At the ML-r2SCAN shifted to the HSE06 gap level, PtSnTe (P213, No. 198) shows a refractive index at long wavelengths of 5.21.

At the ML-r2SCAN shifted to the HSE06 gap + spin-orbit coupling level, BiSbO4 (P21/c) shows a refractive index at long wavelengths of 2.24.

At the ML-r2SCAN shifted to the HSE06 gap level, Sr2PaB2N5 (Fddd, No. 70) shows a refractive index at long wavelengths of 2.20.

At the ML-r2SCAN+rVV10 shifted to the HSE06 gap level, Ge2InAsS5 (Cmc21, No. 36) shows a refractive index at long wavelengths of 3.01.

At the ML-r2SCAN+rVV10 shifted to the HSE06 gap level, Y2NiI2 (C2, No. 5) shows a refractive index at long wavelengths of 3.58.

At the ML-r2SCAN shifted to the HSE06 gap level, Ba3SrN2F2 (Cm, No. 8) shows a refractive index at long wavelengths of 2.18.

At the ML-r2SCAN+rVV10 shifted to the HSE06 gap level, C6H6AgLiN4 (P4mm, No. 99) shows a refractive index at long wavelengths of 1.70.

According to ML-r2SCAN+U shifted to the HSE06 gap, LuVPt6O12 (Cmmm) has a refractive index at long wavelengths of 2.89.

At the ML-r2SCAN+rVV10 shifted to the HSE06 gap level, Mn2HfSe4 (Cmmm) shows a refractive index at long wavelengths of 2.91.

At the ML-r2SCAN+U shifted to the HSE06 gap level, Co2GeF8 (P-1) shows a refractive index at long wavelengths of 1.511.

According to ML-r2SCAN+U+rVV10 shifted to the HSE06 gap, CdFeBr4 (I-4, No. 82) has a refractive index at long wavelengths of 1.85.

At the ML-r2SCAN+rVV10 shifted to the HSE06 gap level, Cs4Sn6GeS12 (P21/c, No. 14) shows a refractive index at long wavelengths of 2.36.

At the ML-r2SCAN shifted to the HSE06 gap level, Rb7MgLu2B15O30 (R32, No. 155) shows a refractive index at long wavelengths of 1.539.

According to ML-r2SCAN+rVV10 shifted to the HSE06 gap, C5H9N2O8La (C2221) has a refractive index at long wavelengths of 1.596.

At the ML-r2SCAN shifted to the HSE06 gap level, Cs15K5H12F8 (Pmmn) shows a refractive index at long wavelengths of 1.61.

According to ML-r2SCAN shifted to the HSE06 gap, Na8Li6MnCu6O15 (P-1, No. 2) has a refractive index at long wavelengths of 1.97.

At the ML-r2SCAN+U+rVV10 shifted to the HSE06 gap level, Na3Li3MnBr8 (R-3m) shows a refractive index at long wavelengths of 1.77.

At the ML-r2SCAN shifted to the HSE06 gap level, K5La4C4O16F (I-4, No. 82) shows a refractive index at long wavelengths of 1.70.

According to ML-r2SCAN shifted to the HSE06 gap, SrCu2O3 (Immm, No. 71) has a refractive index at long wavelengths of 2.34.

At the ML-r2SCAN+U shifted to the HSE06 gap level, BaMgVF6 (P21, No. 4) shows a refractive index at long wavelengths of 1.496.

At the ML-r2SCAN shifted to the HSE06 gap level, Sr3In2O5Cl2 (I4/mmm) shows a refractive index at long wavelengths of 1.87.

At the ML-r2SCAN shifted to the HSE06 gap level, Sc2TaCu3Ir2O10 (P63/mcm) shows a refractive index at long wavelengths of 2.42.

At the ML-r2SCAN shifted to the HSE06 gap level, PbMg2(MnO4)2 (P-1) shows a refractive index at long wavelengths of 2.27.

At the ML-r2SCAN+U shifted to the HSE06 gap level, SrMgNiF6 (P-31c, No. 163) shows a refractive index at long wavelengths of 1.425.